Approximate values from a learned model for known or invented materials (not first-principles results):

rhombohedral Pt3Te4(0001) deposited on cubic CaTe(100) by ML-r2SCAN+rVV10 with HSE06 band edges (remark: this method failed a lab check) → barrier height ΦBn 1.72 eV
cubic YZn(110) deposited on sillenite Bi12GeO20(110) by ML-r2SCAN+rVV10 with HSE06 band edges (remark: this method failed a lab check) → barrier height ΦBn 0.76 eV
Fm-3m Pt(100) on I4/mmm K2MgH4(001) by ML-r2SCAN+rVV10 with HSE06 band edges (remark: this method failed a lab check) → barrier height ΦBn 0.97 eV
P4/mmm Sr2Nb5O9(001) on F-43m CdSe(100) by ML-r2SCAN+rVV10 with HSE06 band edges (remark: this method failed a lab check) → barrier height ΦBn -0.44 eV
Fm-3m ScSe(100) on F-43m CdTe(100) by ML-r2SCAN+rVV10 with HSE06 band edges (remark: this method failed a lab check) → barrier height ΦBn -0.09 eV
tetragonal MoO2(001) deposited on tetragonal InGaP2(100) [zincblende (110)] by ML-r2SCAN+rVV10 with HSE06 band edges (remark: this method failed a lab check) → barrier height ΦBn 0.99 eV
hexagonal Zr5Al3C(10-10) deposited on cubic CaS(100) by ML-r2SCAN+rVV10 with HSE06 band edges (remark: this method failed a lab check) → barrier height ΦBn 0.51 eV
hexagonal NbN(10-10) deposited on cubic NaBr(100), fit 2 by ML-r2SCAN+rVV10 with HSE06 band edges (remark: this method failed a lab check) → barrier height ΦBn 4.03 eV
Fm-3m Cu(100) on R-3m LaCuO2(01-12) by ML-r2SCAN+rVV10 with HSE06 band edges (remark: this method failed a lab check) → barrier height ΦBn 1.46 eV
δ-Ni2Si(001) deposited on tetragonal Cu2CdSnS4(001) by ML-r2SCAN+rVV10 with HSE06 band edges (remark: this method failed a lab check) → barrier height ΦBn 0.22 eV
cubic CoSi2(110) deposited on cubic K2SiF6(111) by ML-r2SCAN+rVV10 with HSE06 band edges (remark: this method failed a lab check) → barrier height ΦBn 5.25 eV
ZrSi2-type HfGe2(021) deposited on fluorite-type HgF2(100) by ML-r2SCAN+rVV10 with HSE06 band edges (remark: this method failed a lab check) → barrier height ΦBn -0.09 eV
orthorhombic ScGe2(001) deposited on hexagonal perovskite Ba5Ta4O15(0001) by ML-r2SCAN+rVV10 with HSE06 band edges (remark: this method failed a lab check) → barrier height ΦBn 0.47 eV
I4/mmm In(101) on R-3c InF3(01-12), fit 2 by ML-r2SCAN+rVV10 with HSE06 band edges (remark: this method failed a lab check) → barrier height ΦBn 0.66 eV
WC-type MoP(0001) deposited on hexagonal MgTe(10-10) by ML-r2SCAN+rVV10 with HSE06 band edges (remark: this method failed a lab check) → barrier height ΦBn 1.34 eV
bcc Na(111) deposited on rock-salt TmN(100) by ML-r2SCAN+rVV10 with HSE06 band edges (remark: this method failed a lab check; 4f levels left out) → barrier height ΦBn -0.29 eV
tetragonal Hf5Te4(110) deposited on monoclinic Y2SiO5(10-1) by ML-r2SCAN+rVV10 with HSE06 band edges (remark: this method failed a lab check) → barrier height ΦBn 1.60 eV
CaCu5-type ThIr5(10-10) deposited on trigonal BaZnO2(10-10) by ML-r2SCAN+rVV10 with HSE06 band edges (remark: this method failed a lab check) → barrier height ΦBn 0.98 eV
P63/mcm Hf5Ge3(10-10) on P-3m1 Sm2O2S(0001), fit 2 by ML-r2SCAN+rVV10 with HSE06 band edges (remark: this method failed a lab check; 4f levels left out) → barrier height ΦBn 0.62 eV
fcc Al(100) deposited on orthorhombic K2Se3(010) by ML-r2SCAN+rVV10 with HSE06 band edges (remark: this method failed a lab check) → barrier height ΦBn 0.26 eV
rutile RuO2(110) deposited on PbFCl-type BaHBr(001) by ML-r2SCAN+rVV10 with HSE06 band edges (remark: this method failed a lab check) → barrier height ΦBn 3.10 eV
Pm-3m PdCu3(100) on Pm-3m CsPbCl3(100) by ML-r2SCAN+rVV10 with HSE06 band edges (remark: this method failed a lab check) → barrier height ΦBn 0.77 eV
cubic Fe(100) deposited on rhombohedral ZnPtF6(01-12) by ML-r2SCAN+rVV10 with HSE06 band edges (remark: this method failed a lab check) → barrier height ΦBn 1.28 eV
cubic LaB6(111) deposited on chalcopyrite-type CuPN2(100) by ML-r2SCAN+rVV10 with HSE06 band edges (remark: this method failed a lab check) → barrier height ΦBn 2.17 eV